ML-r2SCAN gives HfOFe2 [P4/mmm] a real relative permittivity (n² − k²) at 633 nm of 4.
ML-r2SCAN gives tetragonal CrPt9In2 [P4/mmm] a real relative permittivity (n² − k²) at 633 nm of -5.
ML-r2SCAN predicts that V8Cu4PtC2N [C2/m] has a real relative permittivity (n² − k²) at 633 nm of -2.
ML-r²SCAN+rVV10 gives Ba2CaPd3Bi4 [P-4m2] a real relative permittivity (n² − k²) at 633 nm of 3.
ML-r2SCAN predicts that tetragonal TaPd6In [P4/mcc] has a real relative permittivity (n² − k²) at 633 nm of 5.
ML-r2SCAN predicts that hexagonal CaCu3Ge2 [P63/mmc] has a real relative permittivity (n² − k²) at 633 nm of -6.
ML-r2SCAN predicts that MoRh3P2 [Pmc21] has a real relative permittivity (n² − k²) at 633 nm of 6.
ML-r2SCAN gives trigonal TiAlFe6Ge4 [P3m1] a real relative permittivity (n² − k²) at 633 nm of 6.
ML-r2SCAN gives La2ZnAl [Fm-3m] a real relative permittivity (n² − k²) at 633 nm of -2.
ML-r2SCAN predicts that tetragonal LaAu5Al [I-4m2] has a real relative permittivity (n² − k²) at 633 nm of -8.
ML-r2SCAN gives HfTi4In5 [P4/mmm] a real relative permittivity (n² − k²) at 633 nm of 3.
ML-r2SCAN predicts that orthorhombic Nb5Rh2Al4 [Pbam] has a real relative permittivity (n² − k²) at 633 nm of -1.